Compound	Space group	Theory	Result
BiRuO4	Cmc2_1, No. 36	ML-r2SCAN+rVV10	mass per unit volume 8.18 g cm⁻³
Ba5O4(OH)2	P-3m1, No. 164	ML-r2SCAN+rVV10	m_e* (∥ ab) 0.76 m₀
La2Rh2Au	Cmmm, No. 65	ML-DFT-r2SCAN	cell volume per atom 23.1 Å3/atom
C18H17ClO2S	P-1, No. 2	ML-DFT-r2SCAN	r2SCAN E_g w/o SOC 3.30 eV
PtGeS4	C2/m, No. 12	ML-r2SCAN+rVV10	effective hole mass for density of states calculations 2.08 m₀
Ca3In2N4	C2/c, No. 15	ML-DFT-r2SCAN	hole Fröhlich coupling constant 1.58
HfIr3(111) covered by TiSe2(0001)	-	ML-r2SCAN+rVV10	contact potential difference V_CPD 0.62 eV
K2Cu2F7	P-1, No. 2	ML-DFT-r2SCAN	predicted bandgap volume deformation potential α_V 0.64 eV
Sm2Ag6Ir	P-3m1, No. 164	ML-DFT-r2SCAN	average interband ε₂ between 800 and 2500 nm 43.3
Hf2RuAg	P4/mmm	ML-DFT-r2SCAN	C44 60.3 GPa
Sr9Zn2Ga5Ag6	Cmmm	ML-DFT-r2SCAN	hyperbolic spectral bandwidth Δ(ħω) 0.000 eV
SrNi2(AsO4)2	R-3	ML-r2SCAN+U and HSE06	α_el 16.5 Å³ per formula unit